Task: estimate the ML-DFT (r2SCAN) result for monoclinic Mg2CdGaRh6 (Pm).
Answer: predicted Eg 0.0 eV

Q: What does ML-DFT (r2SCAN) give for trigonal Sc2Mg12Se3 (P3m1)?
A: The predicted Eg is 0.0 eV.

Task: estimate the ML-DFT (r2SCAN) result for rhombohedral Al3RuGe4 (R3).
Answer: predicted Eg 0.0 eV

Task: estimate the ML-DFT (r2SCAN) result for rhombohedral Ta6MnSn6 (R-3m).
Answer: predicted Eg 0.0 eV

Task: estimate the ML-DFT (r2SCAN) result for orthorhombic CoZn2AlBi2Sb2 (Pmm2).
Answer: predicted Eg 0.0 eV

Q: What does ML-DFT (r2SCAN) give for tetragonal La6In4W2C3O18 (I-4)?
A: The predicted Eg is 0.9 eV.

Q: What does ML-r²SCAN+rVV10 give for monoclinic CaAlSiN3 (P21)?
A: The predicted Eg is 4.1 eV.

Q: What does ML-r²SCAN+rVV10 give for HfGe3S8 (P21/c)?
A: The predicted Eg is 1.8 eV.

Task: estimate the ML-DFT (r2SCAN) result for monoclinic SrAg(SO3)2 (C2/c).
Answer: predicted Eg 0.6 eV

Task: estimate the ML-DFT (r2SCAN) result for TiNiRh4Zr2 (P4/mmm).
Answer: predicted Eg 0.0 eV

Task: estimate the ML-DFT (r2SCAN) result for orthorhombic KCuSnSe2 (Pnma).
Answer: predicted Eg 0.9 eV

Q: What does ML-r²SCAN+U give for MgSe2O6 (P-1)?
A: The predicted Eg is 4.0 eV.

Q: What does ML-DFT (r2SCAN) give for tetragonal Ag2RhSb (P4/mmm)?
A: The predicted Eg is 0.0 eV.

Task: estimate the ML-DFT (r2SCAN) result for monoclinic HoP5O14 (C2/c) (remark: 4f levels left out).
Answer: predicted Eg 6.5 eV

Q: What does ML-DFT (r2SCAN) give for rhombohedral TlGaO3 (R3c)?
A: The predicted Eg is 0.7 eV.

Q: What does ML-r²SCAN+rVV10 give for tetragonal ThAsTe (P4/nmm)?
A: The predicted Eg is 0.0 eV.

Q: What does ML-r²SCAN+U give for monoclinic La2ZnVO6 (P21/c)?
A: The predicted Eg is 1.2 eV.

Q: What does ML-DFT (r2SCAN) give for Ba3BiN4 (P63/mmc)?
A: The predicted Eg is 0.0 eV.

Task: estimate the ML-r²SCANh result for tetragonal Cu6Ag4W5Se20 (P-42c).
Answer: predicted Eg 1.9 eV

Task: estimate the ML-DFT (r2SCAN) result for cubic Mg2Ir3Ge5 (I-43m).
Answer: predicted Eg 0.0 eV

Task: estimate the ML-r²SCAN+rVV10 result for monoclinic LiNb2I6 (C2/m).
Answer: predicted Eg 0.3 eV

Q: What does ML-DFT (r2SCAN) give for tetragonal CsAlSi4Te10 (I-4)?
A: The predicted Eg is 2.0 eV.

Task: estimate the ML-r²SCAN+rVV10 result for C8H24O4As2S (P4mm).
Answer: predicted Eg 4.6 eV

Task: estimate the ML-DFT (r2SCAN) result for orthorhombic HoRb5Bi3 (Pnma) (remark: 4f levels left out).
Answer: predicted Eg 0.0 eV